Approximate values from a learned model for known or invented materials (not first-principles results)

## ZnAlAsSe (P-1), Li on Zn's site
ML-r2SCAN+rVV10, against HSE06's band edges results
energy separation between the deepest defect level and the nearest band edge: 0.486 eV

## GaSb₀.₅P₀.₅/In₀.₁₈₇₅Ga₀.₈₁₂₅As₀.₅Sb₀.₅ heterostructure, pseudomorphic on InP(110)
ML-HSE06+SOC results
estimated energy gap of In₀.₁₈₇₅Ga₀.₈₁₂₅As₀.₅Sb₀.₅: 0.573 eV

## tetragonal Zn₂Ag (I4/mmm)
ML-DFT-r2SCAN results
D(E_F): 0.233 per eV per atom

## CsSb (P21/c)
ML-r2SCAN+rVV10 results
C12: 10 GPa

## monoclinic MgAg₃Ga (P2₁/c)
ML-r2SCAN+rVV10 results
DOS(E_F) (with SOC): 0.258 per eV per atom

## tetragonal NbW₆Cr (P4/mmm)
ML-DFT-r2SCAN results
bulk modulus: 295 GPa

## orthorhombic HfNa₇ (Immm)
ML-DFT-r2SCAN results
unscreened Drude plasma frequency ħω_p: 3.13 eV

## Ni3Al (Pmmm)
ML-DFT-r2SCAN results
maximum plasma energy ħω_p: 4.25 eV

## monoclinic AuAl₂P₂ (P2₁/c)
ML-DFT-r2SCAN results
m_e* along c: 0.39 m_0

## triclinic Hf₆Zr₄S₅N₁₀ (P1), T/K = 300
ML-DFT-r2SCAN results
ω at 90% κ_ph accumulation: 152 cm^-1

## rhombohedral Zr₃Co₇Ag₂ (R3̄m)
ML-DFT-r2SCAN results
cohesive energy E_c: 4.73 eV atom⁻¹

## orthorhombic YMgPtGa (Amm2)
ML-DFT-r2SCAN results
−ε′/ε″ (633 nm): 0.16

## monoclinic ScWN₃ (C2/m)
ML-DFT-r2SCAN results
spin-orbit-corrected formation energy per atom: -1.10 eV atom⁻¹

## monoclinic Pa₄AlZnNi₅Sb₃ (P2₁)
ML-DFT-r2SCAN results
D(E_F): 0.73 per eV per atom

## Ir(111) on LaInO3(010) (orthorhombic perovskite structure)
ML-r2SCAN+rVV10 results
remark: this method failed a lab check
interfacial work of adhesion (bounded above by 2γ of the metal): 2.15 J/m2

## rhombohedral SrAg₆F₈ (R3̄)
ML-r2SCAN shifted to the HSE06 gap results
RI (long-wavelength limit): 1.79